Surrogate-model predictions

Compound  Theory  Work of separation [J/m²]
P-3m1 HfS2(0001) on R-3m NaN3(11-20)  ML-estimated r2SCAN+rVV10  0.27